Ag3Ir on amorphous HfSiO4 by ML-r2SCAN (remark: a learned potential made the glass) → unrelaxed work of separation 0.37 J/m²
F-43m InAs(110)/P-4m2 AlInAs2(001) [zincblende (100)] junction by ML-r²SCAN+rVV10 with HSE06 band edges → valence offset (film less substrate) 0.07 eV
β-Al0.75In0.5Ga0.75O3/β-Al0.25In0.25Ga1.5O3 heterostructure on β-Ga2O3(010) by an ML model of a dielectric-dependent hybrid + spin-orbit coupling (remark: this method failed a lab check) → electron barrier from the first layer into the second 0.03 eV
amorphous Si34Ti28Hf28K10 oxynitride with 50% N by ML-r²SCAN with HSE06's shift (remark: a learned potential made the glass; this method failed a lab check) → predicted Tauc gap 3.24 eV